Compound  Method  Interface energy [J m-2]
YGa2 on AlSb(001)  ML-r2SCAN meta-GGA  0.34
NiAs on AlGaN2(10-10)  ML-r2SCAN meta-GGA  1.87
Mo3Ge deposited on GaP(001)  ML-r2SCAN meta-GGA  1.16
Ca2N deposited on ZnTe(110)  ML-r2SCAN meta-GGA  -1.06
VNi2 deposited on diamond(001)  ML-r2SCAN meta-GGA  3.53
CoAl deposited on GaSb(001)  ML-r2SCAN meta-GGA  1.34
Ti2AlC deposited on Ga2AsP(110)  ML-r2SCAN meta-GGA  -0.21
PdCoO2 deposited on AlGaSb2(110)  ML-r2SCAN meta-GGA  -3.18
ZrPd3 deposited on CdS(0001)  ML-r2SCAN meta-GGA  0.72
ScAu deposited on BP(110)  ML-r2SCAN meta-GGA  0.66
Zr2Rh deposited on InP(110)  ML-r2SCAN meta-GGA  -0.85
MgAu deposited on Si(111)  ML-r2SCAN meta-GGA  0.81